Surrogate-model predictions

With estimated r²SCAN+rVV10, we obtain for Ima2 Ca2Ga2O5(010) on P21/c Sr2B2O5(101) a work of interfacial separation of 1.03 J/m^2. With estimated r²SCAN+rVV10, we obtain for NbTe4 (111) deposited on PdSb2 (111) a work of interfacial separation of 1.6 J/m^2. With estimated r²SCAN+rVV10, we obtain for Ir2P (100) deposited on CaO (100) (remark: this method failed a lab check: work of separation) a work of interfacial separation of 1.32 J/m^2. Calculations on Mo2C (101) deposited on ThCu2P2 (10-11) with estimated r²SCAN+rVV10 (remark: this method failed a lab check: work of separation) yield a work of interfacial separation of 3.02 J/m^2. With estimated r²SCAN+rVV10, we obtain for HfN (100) deposited on Dy (10-10) a work of interfacial separation of 2.29 J/m^2. With estimated r²SCAN+rVV10, we obtain for Fe4N (100) deposited on HoTe (100) a work of interfacial separation of 2.18 J/m^2. With estimated r²SCAN+rVV10, we obtain for CdTe (110) deposited on NaInS2 (10-14) a work of interfacial separation of 0.27 J/m^2. Calculations on NdSe (100) deposited on Mo2N (001) with estimated r²SCAN+rVV10 yield a work of interfacial separation of 2.21 J/m^2. Calculations on Be (0001) deposited on Ta2B (101) with estimated r²SCAN+rVV10 yield a work of interfacial separation of 4.55 J/m^2. Calculations on Ba2PdF6 (100) deposited on NaRhO2 (10-14) with estimated r²SCAN+rVV10 yield a work of interfacial separation of 0.85 J/m^2. Calculations on Cmcm LaRh(010) on Immm V3B4(110) with estimated r²SCAN+rVV10 yield a work of interfacial separation of 2.93 J/m^2. With estimated r²SCAN+rVV10, we obtain for P21/c MoO2(10-1) on P63/mmc NiAs(10-10) a work of interfacial separation of 0.89 J/m^2.